According to ML-r2SCAN+rVV10, the cadmium–calcium anti-site defect pair in Ca$_3$CdTe$_4$ (P$\bar{4}$3m) (charge: 0) has an energy cost of swapping two nearby atoms of -0.02 eV.
At the ML-r²SCAN level, Zn and Ru on each other's sites in Zn2Ru5B4 (Pbam) (charge: 0) shows an energy cost of swapping two nearby atoms of 1.99 eV.
At the ML-r²SCAN level, Lu and C on each other's sites in Lu5CN4 (P4/nmm) (charge: 0) shows an energy cost of swapping two nearby atoms of 5.79 eV.
At the ML-r²SCAN level, the phosphorus–ruthenium anti-site defect pair in MnP-type RuP (charge: 0) shows an energy cost of swapping two nearby atoms of 4.37 eV.
At the ML-r²SCAN level, the nickel–cobalt anti-site defect pair in NiCo$_2$Si (F$\bar{4}$3m) (charge: 0) shows an energy cost of swapping two nearby atoms of -0.17 eV.
At the ML-r2SCAN+rVV10 level, the potassium–arsenic anti-site defect pair in K$_2$AsP$_2$ (Fmmm) (charge: 0) shows an energy cost of swapping two nearby atoms of 2.51 eV.
According to ML-r²SCAN, Ni and Mg on each other's sites in Mg6In5Co2NiAg4 (R3) (charge: 0) has an energy cost of swapping two nearby atoms of 0.67 eV.
At the ML-r²SCAN level, the germanium–palladium anti-site defect pair in Sr$_4$V$_3$Ge$_2$Pd$_9$Au (P2/m) (charge: 0) shows an energy cost of swapping two nearby atoms of 0.78 eV.
According to ML-r²SCAN, the silver–platinum anti-site defect pair in Ag$_2$PtSr$_8$ (C2/m) (charge: 0) has an energy cost of swapping two nearby atoms of 0.09 eV.
According to ML-r²SCAN, the platinum–calcium anti-site defect pair in PtCa$_2$ (Fd$\bar{3}$m) (charge: 0) has an energy cost of swapping two nearby atoms of 3.43 eV.
According to ML-r2SCAN+rVV10, the aluminum–antimony anti-site defect pair in CrAlSb$_2$Se$_{10}$ (F$\bar{4}$3m) (charge: 0) has an energy cost of swapping two nearby atoms of 0.45 eV.
At the ML-r2SCAN+rVV10 level, As and Se on each other's sites in MnAs6Se6 (P6mm) (charge: 0) shows an energy cost of swapping two nearby atoms of 1.07 eV.